Q: What does ML-r2SCAN+rVV10 with HSE06 band edges give for the TaON(111̄) [P2₁/c]/KLaSe₂(101̄4) [R3̄m] interface?
A: The E_v(film) - E_v(substrate) is -1.31 eV.

Task: estimate the ML-DD-RSH-CAM result for a silicon substitutional on aluminum in InAlSb₂ (space group #122) (remark: further charges may be stable).
Answer: (+/0) charge transition level above the VBM 1.39 eV